Sc4Ag3Mg (#166)
functional: ML-r2SCAN meta-GGA
B/G: 2.56

Cr2Ni3MoS6 (#70)
functional: ML-r2SCAN meta-GGA
B/G: 1.63

MgHf2NiCu2Ru3 (#38)
functional: ML-r2SCAN meta-GGA
B/G: 2.54

NbCu2As3S12 (#15)
functional: ML-r2SCAN meta-GGA
B/G: 1.85

Sr2Mg3ZnGe4 (P-4m2)
functional: ML-r2SCAN meta-GGA
B/G: 1.63

YAB (#155)
functional: ML-r2SCAN meta-GGA
B/G: 2.27

Y3TaAl2C2 (#156)
functional: ML-r2SCAN meta-GGA
B/G: 1.54

C6H4BCl3N2S (#12)
functional: ML-r2SCAN+rVV10
B/G: 2.39

Y2SnS4 (#12)
functional: ML-r2SCAN+rVV10
B/G: 2.25

CuIr2Sn2 (#129)
functional: ML-r2SCAN meta-GGA
B/G: 4.29

Ti3NbGa2 (Cmmm)
functional: ML-r2SCAN meta-GGA
B/G: 2.20

Ba3Mn7Zn2 (R-3m)
functional: ML-r2SCAN meta-GGA
B/G: 1.71

Be6SiO8 (#121)
functional: ML-r2SCAN meta-GGA
B/G: 1.42

La2Pd3IrGa4 (P-4m2)
functional: ML-r2SCAN meta-GGA
B/G: 4.31

BaZrGe3O9 (P-6c2)
functional: ML-r2SCAN meta-GGA
B/G: 2.35

CuZnO(PO4) (#58)
functional: ML-r2SCAN meta-GGA
B/G: 2.24

Sc4Ag16AsS11 (R-3m)
functional: ML-r2SCAN meta-GGA
B/G: 4.43

Er4GaCo3Pt4 (#216)
functional: ML-r2SCAN meta-GGA
B/G: 3.41

NaC4N3 (P-1)
functional: ML-r2SCAN meta-GGA
B/G: 2.52

Ni12Te2As3C6Se (P-6m2)
functional: ML-r2SCAN meta-GGA
B/G: 2.77

BaAlSn (#44)
functional: ML-r2SCAN meta-GGA
B/G: 1.44

K2Be5Zn2TeSe7 (#134)
functional: ML-r2SCAN+rVV10
B/G: 1.66

TiSiIn5 (#123)
functional: ML-r2SCAN meta-GGA
B/G: 3.63

Ti(SO4)(OH)2 (#62)
functional: ML-r2SCAN meta-GGA
B/G: 1.51

Ba2ScMoO6 (P21/c)
functional: ML-r2SCAN+U
B/G: 2.00

cubic antiperovskite Na3OI
functional: ML-r2SCAN+rVV10
B/G: 1.34

Zr2V3Ir (#194)
functional: ML-r2SCAN meta-GGA
B/G: 2.57

Sc3TlCr2Br18 (#1)
functional: ML-r2SCAN+U+rVV10
B/G: 1.75

Sc2PdZn16 (#160)
functional: ML-r2SCAN meta-GGA
B/G: 2.00

Sr7Ti6Ir2MoO24 (#1)
functional: ML-r2SCAN meta-GGA
B/G: 2.03

MnSiPSe (P21/c)
functional: ML-r2SCAN meta-GGA
B/G: 1.42

Na3PdF7 (#8)
functional: ML-r2SCAN meta-GGA
B/G: 2.19